Estimates, from a fitted model

# ML-estimated E_g [eV]
CsCe2CuS4 (Cmcm, no. 63), 1.79
Yb0.9Sb0.1Se, 1.30
NaYSiSe4, 2.70
Cs0.02Cu0.98Cl, 3.40
MgCuSF, 3.23
Sm2MnCu0.06Ni0.94O6 (P21/c), 1.46
RbNiI3, 1.48
SrSe2, 1.76